Predictions of a model fitted to DFT for possibly hypothetical materials

ML-r2SCAN meta-GGA run on Pr(HI)(BI4)2I in P21/m, (001)-oriented surface finished: position of filled surface states above the valence band edge = 0.168 eV